Estimated by a model fitted to DFT

compound  symmetry  system  method  result
zinc-blende InP  -  Sr at a site normally held by In next to Mg occupying one In site  estimated HSE06  charge-neutral pair binding energy 0.56 eV
HfZrO4  Pc  Fe_i interstitial beside a F interstitial, an ordered alloy  ML-estimated HSE06  binding energy of the complex formed via F_i(-1) + Fe_i(+1) → F_i–Fe_i(0) 0.43 eV
monoclinic ZrO2  -  complex of H at an interstitial site and one Cr atom in an interstitial position at nearest-neighbour separation  ML-estimated HSE06  pair binding energy at total charge +2 -0.06 eV
low quartz (SiO2)  -  single As atom replacing Si with Ca occupying one Si site as its nearest neighbour  ML-predicted HSE06  neutral-state association energy 3.96 eV
monoclinic Ga2O3  -  Be_i defect immediately neighbouring S on the O sublattice  ML-HSE06  E_B (neutral) 0.09 eV
wurtzite GaN  -  first-neighbour pair formed by a vacancy left by a missing Ga atom and substitutional S on the N site  ML-estimated HSE06  binding energy with the Fermi level at the valence band's top 1.11 eV
B4 ZnO  -  single Ag atom replacing Zn directly beside a single Sc atom replacing Zn  ML-estimated HSE06  binding energy with the Fermi level at mid-gap 0.58 eV
anatase TiO2  I41/amd  F_O-P_Ti complex  surrogate HSE06  energy gain upon F_O(+1) + P_Ti(+1) → F_O–P_Ti(+2) 0.05 eV
Si-I  -  complex of Ba substituting for Si and Cr occupying one Si site at nearest-neighbour separation  ML-estimated HSE06  stabilization energy of the pair in Ba_Si(0) + Cr_Si(+1) → Ba_Si–Cr_Si(+1) 1.53 eV
bulk hexagonal BN  -  In on B's site next to interstitial F  ML-predicted HSE06  complex binding energy with E_F at the valence band's top 0.83 eV
diamond-cubic Ge  Fd-3m  complex of Ag occupying one Ge site and a single Sb atom replacing Ge at nearest-neighbour separation  surrogate HSE06  neutral binding energy 1.14 eV
diamond  -  complex of P substituting for C and a H_i interstitial  surrogate HSE06  binding energy (Fermi level at the valence band's top) -1.22 eV
4H-SiC  -  1NN complex of Ba substituting for C with the O_Si substitutional defect  ML-estimated HSE06  pair binding energy (Ba_C(-1) + O_Si(0) → Ba_C–O_Si(-1)) 3.95 eV
α-Al2O3  -  nearest-neighbour configuration of the Fe-on-Al substitution and C at a site normally held by Al  ML-HSE06  binding energy (positive if they attract) (Fermi level at mid-gap) 1.1 eV
Si2N2O  Cmc21  substitutional sodium on the silicon sublattice beside a F_O substitution  ML-predicted HSE06  charge-conserving binding energy for F_O(+1) + Na_Si(0) → F_O–Na_Si(+1) 2.09 eV
zinc-blende ZnSe  F-43m  N_i interstitial beside Si substituting for Zn  ML-HSE06  pair binding energy for a Fermi level at the valence band's top -0.01 eV